Bi5InLa8 [I-4, No. 82]
functional: ML-HSE
estimated E_g: 0.0 eV

Sr2CdGe3(PO4)6 [C2/c]
functional: ML-DD-r2SCANH
estimated E_g: 8.2 eV

AlMgLaSiN4 [I-4, No. 82]
functional: ML-HSE
estimated E_g: 3.7 eV

Pd3Ga2O9 [C2/m]
functional: ML-HSE
estimated E_g: 2.7 eV